A fitted model's guesses (not calculations):

ML-DFT-r2SCAN predicts that Ti2AgSb (No. 123) has a permittivity at 633 nm (ε1) of 2.
ML-DFT-r2SCAN predicts that Y12Co5Ge (No. 65) has an elastic constant (C33) of 90 GPa.
ML-DFT-r2SCAN gives TiC (No. 187) a daylight through a 10 nm film of 25 %.
ML-DFT-r2SCAN gives MgMn9Co8Al18 (C2/m) a least unscreened plasma energy over polarisations of 2.2 eV.
ML-DFT-r2SCAN gives CaNi3Al2 (No. 191) a states at the Fermi level of 0.31 per eV per atom.
ML-DFT-r2SCAN gives AlSiO4 (No. 14) a universal anisotropy index of 1.1.
ML-DFT-r2SCAN predicts that a (103)-oriented surface of Hf2V (No. 139) has a tensile surface stress averaged over directions of 1.3 N/m.
ML-r2SCAN+rVV10 gives Nb4W2Se9S3 (No. 156) an elastic constant (C44) of 11 GPa.